A fitted model's guesses for possibly hypothetical materials

ML-r2SCAN meta-GGA gives B2NP (space group P-4m2, #115) (T = 300 K) an isochoric heat capacity of 2.3 MJ/(m³ K).

ML-r2SCAN meta-GGA predicts that Gd3SnO (space group Pm-3m, #221) has a bulk over shear modulus of 2.1.

ML-r²SCAN+U predicts that CaMnSiO4 (space group Cmcm, #63) has a magnetisation of 0.00 T.

ML-HSE06 with spin–orbit coupling predicts that the interface of HgCdTe (25% Hg) with CdSTe (75% Te), strained to CdTe (001) has a predicted first layer's gap of 0.8 eV.

ML-r2SCAN meta-GGA gives Ta4CoC2 (space group P-3m1, #164) a rms Fermi velocity of 3.0 ×10⁵ m/s.

ML-r²SCAN+rVV10 gives amorphous S34Se33Ti33 (remark: a learned potential made the glass) a mean coordination of 4.

ML-r²SCAN+rVV10 predicts that Sc4SiAs2S (space group P2/m, #10) has an interband ε2 (3 eV) of 11.

ML-r2SCAN meta-GGA gives CoPdAs4 (space group P2/m, #10) a unscreened plasma energy of free electrons of 3.5 eV.